Rough figures, taken from calculations and perturbed at random.

If you need the transition level above valence band (+1/-1) for the F(O) defect in cubic yttrium(III) oxide, approximate DFT (r2SCAN) gives 4.52 eV.
Result for a substitutional Zn impurity (Ge or Si site) at the Si0.5Ge0.5-on-Si(001) interface (1.69×10¹⁴ per cm²) (remark: the alloy is an ordered stand-in), approximate DFT (r2SCAN) level, partition energy (inside Si0.5Ge0.5 less inside Si): about -0.48 eV.
For the migration barrier (along [0 0 1]) of interstitial Ca diffusion in orthorhombic disilicon dinitride oxide (Cmc2_1, no. 36, q=+2), approximate hybrid DFT (HSE06) yields 0.62 eV.
For a system consisting of migration of the Al(Ir)–V(Ir) pair in iridium (Ir), the approximate DFT (r2SCAN) solute-vacancy binding energy (positive if they attract) is about -0.05 eV.
